Compound & Functional & Remark & ΔE_c (LaGa0.75In0.25O3 relative to NaSbO3) [eV] \\
\hline
NaSbO3/LaGa0.75In0.25O3 on BaSn0.5Ge0.5O3(001) & an ML model of a dielectric-dependent hybrid with spin–orbit coupling & this method failed a lab check & 2.98 \\